crystal, symmetry, case, functional, remark, result
calcium copper silicide CaCuSi3, No. 107, -, ML-DFT-r2SCAN, -, formation enthalpy -0.26 eV atom⁻¹
GdRh intermetallic, No. 221, "neutral missing rhodium atom (v_Rh), Rh-rich conditions", ML-DFT-r2SCAN, -, energy of formation 1.45 eV
Hf3W3Al intermetallic, No. 2, -, ML-DFT-r2SCAN, -, plasma frequency 2.58 eV
lanthanum neptunium iodide La2NpI6, No. 12, -, ML-r2SCAN+rVV10, -, electron band mass 1.73 m_e
Na2Nd2Cd5PtS10, R-3m, -, "ML-HSE06, on the structure from r2SCAN+rVV10", -, HSE06 electronic dielectric constant 6.09
Bi2 O11 W4, No. 14, -, ML-DFT-r2SCAN, -, "lattice contribution to the thermal conductivity at 300 K (directional average, single isotope per element, r2SCAN + BTE) 4.2 W/(m·K)"
RhPtSn6, C2/m, -, ML-r2SCAN+rVV10, -, predicted Eg 0.00 eV
Pd2Si (0001) (P-62m)/RuAl2 (001) (Fddd) interface, -, -, ML-r2SCAN+rVV10, this method failed a lab check, work of separation (WoS) 3.18 J/m2
YMn2Al10 intermetallic, No. 63, -, ML-DFT-r2SCAN, -, bulk modulus B 89 GPa
iron molybdenum oxide Fe2MoO6, No. 9, -, ML-r2SCAN+U, -, formation enthalpy -1.72 eV atom⁻¹
ordered Ba0.5Ca0.5Te, No. 166, -, ML-r2SCAN and r2SCAN+rVV10, -, static dielectric constant ε0 11.6
strontium nickel titanium oxide SrNiTiO4, No. 74, -, ML-r2SCAN+U, -, electron band mass 1.73 m_e
Ca2Pt4Sn3Bi intermetallic, No. 115, -, ML-DFT-r2SCAN, -, plasma frequency 4.36 eV
Ir3 Sb2 Si2, No. 166, -, ML-DFT-r2SCAN, -, bulk modulus B 136 GPa
MnPdCuGa, F-43m, -, ML-DFT-r2SCAN, -, plasma frequency 7.24 eV
Ac1 B4 Mo3 O12, No. 155, -, ML-r2SCAN+U, -, electron band mass 4.5 m_e
Tl3GdS3, P21/m, -, ML-r2SCAN+rVV10, -, electron band mass 0.43 m_e
Ba2Se2TeO9, P-1, Te on Ba's site, ML-r2SCAN with HSE06 band edges, further charges may be stable, acceptor ionization energy (0/−) 3.38 eV
Sc3AsP2O12, P21/m, -, ML-r2SCAN+D4, -, formation enthalpy -2.92 eV atom⁻¹
amorphous SiO2/HfO2 with an oxide layer of 75% Yb and 25% Ca, -, -, ML-DFT-r2SCAN, a learned potential made the glass; this method failed a lab check; the HfO2 is largely crystalline, threshold voltage shift -0.439 V
Ca(111) on Li2SiO3(100) (lithium metasilicate structure), -, -, ML-r2SCAN+rVV10, this method failed a lab check, interfacial cleavage energy 0.51 J/m2
PbHf0.75Zr0.25O3–KTaO3 heterointerface on a (001) AgNbO3 substrate, -, -, an ML model of a dielectric-dependent hybrid + SOC, this method failed a lab check, conduction-band edge of KTaO3 above that of PbZr0.25Hf0.75O3 -0.36 eV
MgRh3Ir2 intermetallic, No. 12, -, ML-DFT-r2SCAN, -, formation enthalpy -0.18 eV atom⁻¹
melt-quenched amorphous Al-Zr-Mg-La-O (cation ratio Al:Zr:Mg:La = 49:26:14:11), -, -, ML-r2SCAN with HSE06's shift, a learned potential made the glass; this method failed a lab check, predicted optical band gap (Tauc) 5.60 eV